Surrogate-model predictions for known or invented materials.

Compound	Space group	System	Functional	Remark	Result
trigonal InSbSeS2	#156	(0001) surface plane	ML-RPBE	-	adsorption energy of OH by RPBE 1.56 eV
La6CN3F2	C2/m	-	ML-r²SCAN	-	energy of formation -1.85 eV/atom
fcc Pt	-	isolated Ge impurity	ML-r²SCAN	-	heat of solution from its element -0.72 eV
Li2BaSrAsP	P3m1	-	ML-r²SCAN and r²SCAN+rVV10	-	static permittivity 17.7
Ti with Tc in solid solution (550 K)	-	-	ML-r²SCAN	-	free energy of segregation to grain boundaries -0.44 eV
Ru with S in solid solution (550 K)	-	-	ML-r²SCAN	-	free energy of segregation to grain boundaries -1.68 eV
P63/mmc TaS2(0001) deposited on Pnma CoB(210)	-	-	ML-r²SCAN+rVV10	this method failed a lab check	work of separation 1.31 J/m²
monoclinic BaPd2Bi2	#11	(010) surface plane	ML-r²SCAN+rVV10	-	surface energy 0.83 J/m2
triclinic Sr2SiGeTe2O12	#1	at T = 300 K	ML-r²SCAN	-	isotopically pure lattice thermal conductivity 4.7 W/(m K)
GaN channel with an amorphous Sn0.6Nb0.4O2.2 dielectric	-	-	ML-r²SCAN with hybrid band edges	a learned potential made the glass; this method failed a lab check	electron barrier 0.00 eV
Sr2Rh5B4	Fmmm	-	ML-r²SCAN	-	plasma frequency 3.26 eV
monoclinic CaHo2Al2Fe2O10	#14	at T = 300 K	ML-r²SCAN	-	isotopically pure lattice thermal conductivity 4.2 W/(m K)
monolayer ZrNCl/Td-WTe2	-	-	ML-r²SCAN+rVV10	-	unrelaxed work of separation 0.22 J/m²
cubic Ba7RaTe2Se6	#225	-	ML-r²SCAN+rVV10	-	hole mass 0.93 m_e
rhombohedral Li6SrZn4Si2Te2Se2	#166	-	ML-r²SCAN	-	estimated band gap 0.65 eV
tetragonal Y3Ni2Pd4	#141	-	ML-r²SCAN, quasi-harmonic to first order	-	mean linear thermal expansion at 300 K by r2SCAN 12.8 10⁻⁶/K